However they are worded, all statements below give machine-learned estimates of the named method's results, not calculations or measurements. Some random noise has been added.

The surrogate r2SCAN number for the segregation energy per atom (most stable interface position minus a position inside the semiconductor) of the Ru interstitial at the interface between BaGe6 (relaxed from COD 4341768) and Si(110) (remark: an idealized interface) is about -0.62 eV.
Based on surrogate r2SCAN, the segregation energy for an interface between Hf5Ge3 (Mn5Si3 type) and SiGe(001) containing substitutional Te on the Si site (remark: an idealized interface) is estimated at -3.0 eV.
The surrogate r2SCAN functional places the minimum segregation energy (interface minus semiconductor interior, at the most favourable site) for an interface between Ti3Sb (relaxed from COD 1531827) and Si(001) containing the Se_Si substitutional defect (remark: an idealized interface) at -2.9 eV.
In the surrogate r2SCAN description of one Fe atom in an interstitial position at the junction of AuZn and Ge(001) (remark: an idealized interface), the segregation energy is -2.24 eV.
Next is the Ti_i defect at the junction of Ru2Si and Ge(111) (remark: an idealized interface), where surrogate r2SCAN puts the interface segregation energy at -3.0 eV.
Result for Pt2Si on Si(111) with the Hf_i defect at the interface (remark: an idealized interface), surrogate r2SCAN level, bulk-to-interface transfer energy (dopant energy at the best interface site minus that in the semiconductor): about -2.8 eV.
The predicted segregation energy for substitutional In on the Si site placed at the Zn-on-Si(111) interface (remark: an idealized interface), using surrogate r2SCAN, is about -1.36 eV.
The segregation energy (dopant energy at the best interface site minus that inside the semiconductor) for a substitutional Al atom at the Ge(110) face beneath a layer of TiSi (remark: an idealized interface), according to surrogate r2SCAN, is about -0.7 eV.
For a system consisting of an interstitial Au atom at the buried interface of Pt (fcc)-covered Si(001) (remark: an idealized interface), the surrogate r2SCAN segregation energy per dopant atom is about -2.57 eV.
Surrogate r2SCAN puts the best-site segregation energy (interface minus semiconductor interior) for Pd2Si on Ge(111) with Se on a host lattice site at the interface (remark: an idealized interface) at about -2.3 eV.
At the surrogate r2SCAN level, the segregation energy (energy change on moving the dopant from inside the semiconductor to its most stable interface site) for the Pt_i defect at the junction of Ni2Ge and Ge(110) (remark: an idealized interface) is about -2.1 eV.
The surrogate r2SCAN functional places the interface segregation energy (lowest-energy interface site minus semiconductor bulk site) for the N interstitial placed at the SrGe-on-Si(110) interface (remark: an idealized interface) at about -1.89 eV.
Here the dopant segregation energy (positive if the dopant prefers the semiconductor interior to every interface site) for substitutional Sn at the ZrCr2/Si(001) interface (remark: an idealized interface) is given by surrogate r2SCAN as about -0.5 eV.
Result for Ni3Si on Ge(111) with the Zn-on-Ge substitution at the interface (remark: an idealized interface), surrogate r2SCAN level, minimum segregation energy (interface minus semiconductor interior, at the most favourable site): -0.71 eV.
Surrogate r2SCAN puts the interface segregation energy (lowest-energy interface site minus semiconductor bulk site) for the Se-on-Si substitution at the SiGe(110) face beneath a layer of NiSi (MnP type) (remark: an idealized interface) at -1.44 eV.
Note on interstitial Na at the junction of Al and Si(110) (remark: an idealized interface): interfacial dopant segregation energy with surrogate r2SCAN is -1.3 eV.
For the segregation energy (dopant energy at the best interface site minus that inside the semiconductor) for Se on a host lattice site at the boundary between SiGe(001) and a film of LaTe (relaxed from COD 4344351) (remark: an idealized interface), the surrogate r2SCAN value is about -1.4 eV.
Question: For the N_Ge substitutional defect where LaGe meets Ge(110) (remark: an idealized interface), what is the interface segregation energy (referenced to the dopant inside the semiconductor, negative if the best interface site attracts it) in surrogate r2SCAN? Answer: -3.53 eV.
